# Output of a DFT surrogate for real and hypothetical materials

rhombohedral HoH2Br (R-3m, no. 166) by ML-r2SCAN+rVV10 -> maximum phonon gap 360 cm^-1